Within ML-r2SCAN+rVV10, C9H11N3O2S (P-1, No. 2) is found to have a hole effective mass m_p* of 8.6 m_0.
Within ML-HSE06 hybrid DFT, BeSm2O4 (Pna2_1, No. 33) is found to have an optical permittivity ε_opt of 3.85.
The (10-10) face of IrTi6Ge2 (P-62m, No. 189) was studied in ML-r2SCAN meta-GGA, where its work function Φ equals 4.05 eV.
Ba3SnSi2O9 (P21/c) was studied in ML-r2SCAN meta-GGA, where its total (electronic + ionic) dielectric constant equals 11.0.
Within ML-r2SCAN meta-GGA, Al3ZnMg2 (P6_3/mmc, No. 194) is found to have a formation energy of -0.02 eV atom⁻¹.
amorphous As17Ge12Se67Te4 was studied in ML-r2SCAN+D3 (remark: a learned potential made the glass), where its ΔE_form equals -0.06 eV atom⁻¹.
Within ML-r2SCAN meta-GGA, glassy Zn–Sn–W–Ba–O (12.7 at.% Zn, 11.6 at.% Sn, 6.7 at.% W, 6.4 at.% Ba and 62.5 at.% O) (remark: a learned potential made the glass) is found to have an ε_s of 14.1.
Within an ML model of a dielectric-dependent hybrid + spin-orbit coupling, β-Al2O3/β-Al0.5In0.5GaO3 on β-Al1.5Ga0.5O3(−201) (remark: this method failed a lab check) is found to have a conduction band lineup (β-Al0.5In0.5GaO3 measured from β-Al2O3) of -1.85 eV.
Y2HfTe4S (Pbam) was studied in ML-r2SCAN+rVV10, where its shear elastic modulus equals 27.8 GPa.
Within ML-HSE06 + spin-orbit coupling, the ZnSe/GaSb0.375P0.625 heterojunction, pseudomorphic on GaAs(001) (remark: this method failed a lab check) is found to have a valence band lineup (ZnSe measured from GaP0.625Sb0.375) of -1.18 eV.
rubidium pertechnetate (I4_1/amd, No. 141) was studied in ML-r2SCAN meta-GGA, where its predicted bandgap energy equals 3.79 eV.
The (110) face of InPdAs (F-43m, No. 216) was studied in ML-r2SCAN meta-GGA, where its E_surf equals 0.60 J/m².
Ru2GeAs (P2_1/c, No. 14) was studied in ML-r2SCAN meta-GGA, where its B_0 equals 196 GPa.
A gallium vacancy defect (Vac_Ga) in Ga3SbAs2 (Cmc2_1, No. 36) was studied in ML-r2SCAN+rVV10 with HSE06 band edges (remark: further charges may be stable), where its transition level ε(+/0) measured from the VBM equals 0.15 eV.
Within ML-r2SCAN meta-GGA, the (001) face of GaHfPd2 (Pmmn, No. 59) is found to have an E_surf of 1.57 J/m².
Within ML-r2SCAN+rVV10, the Co2MoS6 homobilayer (remark: this method failed a lab check) is found to have a work of adhesion of 0.371 J/m².